These calculated values have been blurred a little, so none is exact

{"formula": "sapphire (Al2O3)", "case": "Y-on-Al substitution with Y at a site normally held by Al as its nearest neighbour", "xc": "approximate HSE06", "association energy for Y_Al(+1) + Y_Al(+1) → Y_Al–Y_Al(+2) [eV]": 0.66}
{"formula": "polar orthorhombic HfO2", "case": "Sr atom occupying a Hf site paired with a H atom at an interstitial site", "xc": "approximate HSE06", "remark": "the host may rearrange around Sr_Hf–H_i(+1)", "fixed-charge binding energy for Sr_Hf(0) + H_i(+1) → Sr_Hf–H_i(+1) [eV]": 0.03}
{"formula": "β-Si3N4", "case": "nearest-neighbor pair of Hf at a Si site and C replacing a Si atom", "xc": "approximate HSE06", "binding energy in the neutral charge state [eV]": 0.09}
{"formula": "4H-SiC", "case": "complex of boron replacing a carbon atom and a Cl_C substitution", "xc": "approximate HSE06", "binding energy at E_F = the valence band's top [eV]": 0.73}
{"formula": "monoclinic ZrO2", "sg": "P21/c", "case": "nearest-neighbour pair of Cl at a site normally held by O and a single O vacancy", "xc": "approximate HSE06", "transition level above valence band (-1/-2) [eV]": 4.95}
{"formula": "periclase (MgO)", "case": "V_Mg defect as a nearest neighbour of a single O vacancy", "xc": "approximate HSE06", "binding energy for E_F pinned at mid-gap [eV]": 1.92}
{"formula": "wurtzite GaN", "case": "one Mn atom in place of a host Ga atom adjacent to an extra F atom between lattice sites", "xc": "approximate HSE06", "remark": "Mn_Ga–F_i can rearrange into a lower defect; F_i can rearrange into a lower defect", "binding energy (positive if they attract) (Mn_Ga(+1) + F_i(0) → Mn_Ga–F_i(+1)) [eV]": 0.79}
{"formula": "β-Ga2O3", "sg": "C2/m", "case": "nearest-neighbour pair of Mg at a site normally held by Ga and Ge occupying one Ga site", "xc": "approximate HSE06", "equilibrium binding energy at mid-gap [eV]": 0.64}
{"formula": "wurtzite AlN", "sg": "P63mc", "case": "complex of carbon at a nitrogen site and yttrium on the aluminum site", "xc": "approximate HSE06", "remark": "C_N–Y_Al(+4) may not be converged", "distance of the +4/+3 level below the conduction band [eV]": 4.85}
{"formula": "α-quartz SiO2", "case": "nearest-neighbor pair of hafnium replacing a silicon atom and a C_O substitution", "xc": "approximate HSE06", "remark": "C_O–Hf_Si(+2) may not be converged; C_O–Hf_Si(+1) may not be converged; the host may rearrange around C_O–Hf_Si(+1); the host may rearrange around C_O–Hf_Si(+2)", "transition level above valence band (+2/+1) [eV]": 2.03}
{"formula": "wurtzite ZnO", "case": "vacancy on the O sublattice with one N atom in place of a host O atom as its nearest neighbour", "xc": "approximate HSE06", "defect-pair binding energy for N_O(-1) + v_O(+2) → N_O–v_O(+1) [eV]": 1.39}
{"formula": "zinc-blende GaAs", "case": "Si on As's site next to a vacancy of Ga", "xc": "approximate HSE06", "remark": "Si_As–v_Ga(0) can rearrange into a lower defect; Si_As–v_Ga can rearrange into a lower defect; v_Ga can rearrange into a lower defect", "neutral-state association energy [eV]": 0.71}
{"formula": "silicon", "case": "S_Si-Te_Si pair", "xc": "approximate HSE06", "binding energy (positive if they attract) (S_Si(+1) + Te_Si(+1) → S_Si–Te_Si(+2)) [eV]": 1.77}
{"formula": "bixbyite In2O3", "case": "substitutional Ge on the In site next to Sn at a site normally held by In", "xc": "approximate HSE06", "Fermi-level-dependent binding energy at the conduction band's bottom [eV]": -0.31}
{"formula": "rutile GeO2", "case": "first-neighbour pair formed by a vacant O site and the Al-on-Ge substitution", "xc": "approximate HSE06", "pair binding energy for a Fermi level at the valence band's top [eV]": 0.48}
{"formula": "cuprite Cu2O", "case": "+2 state of Ca_int", "xc": "approximate r2SCAN", "energy barrier for diffusion (excluding formation) (in all three dimensions) [eV]": 0.97}